formula & space group & theory & remark & band gap E$_{g}$ including spin-orbit coupling (r2SCAN) [eV] \\
\hline
orthorhombic GaTeI & Cmc2$_{1}$, No. 36 & ML-r²SCAN + SOC & - & 1.63 \\
orthorhombic Li$_{2}$Tl$_{2}$InGaSb$_{2}$S$_{8}$ & Pmn2$_{1}$, No. 31 & ML-r²SCAN + SOC & - & 1.81 \\
triclinic O$_{36}$H$_{26}$N$_{8}$ & P$\bar{1}$, No. 2 & ML-r²SCAN + SOC & - & 2.19 \\
tetragonal Ba$_{2}$Tl$_{3}$Se$_{6}$O$_{16}$F$_{5}$ & P4/mbm, No. 127 & ML-r²SCAN + SOC & - & 3.46 \\
monoclinic Na$_{2}$Lu(CO$_{3}$)$_{2}$F & C2/c, No. 15 & ML-r²SCAN + SOC & - & 5.54 \\
orthorhombic K$_{2}$PtBr$_{3}$F & Amm2, No. 38 & ML-r²SCAN + SOC & - & 1.45 \\
tetragonal La$_{2}$Cu$_{2}$GeO$_{7}$ & P$\bar{4}$2$_{1}$m, No. 113 & ML-r²SCAN + SOC & - & 1.29 \\
Cs2MgI3Br & Immm & ML-r²SCAN + SOC & - & 3.60 \\
orthorhombic Ba$_{2}$CeHgS$_{5}$ & Cmc2$_{1}$, No. 36 & ML-r²SCAN + SOC & - & 0.86 \\
C9H8O4Te & P-1 & ML-r²SCAN + SOC & - & 2.73 \\
KSb3Te5 & C2/m & ML-r²SCAN + SOC & - & 0.31 \\
monoclinic PbSi(PO$_{4}$)$_{2}$ & C2/c, No. 15 & ML-r²SCAN + SOC & - & 4.58 \\
orthorhombic Cs$_{5}$NbO$_{4}$F$_{2}$ & Amm2, No. 38 & ML-r²SCAN + SOC & - & 4.28 \\
monoclinic Bi$_{2}$OF$_{4}$ & P2$_{1}$/m, No. 11 & ML-r²SCAN + SOC & - & 3.90 \\
trigonal Dy$_{6}$TeO$_{12}$ & P312, No. 149 & ML-r²SCAN + SOC & 4f levels left out & 3.69 \\
monoclinic C$_{12}$H$_{15}$ClFI & P2$_{1}$, No. 4 & ML-r²SCAN + SOC & - & 3.92 \\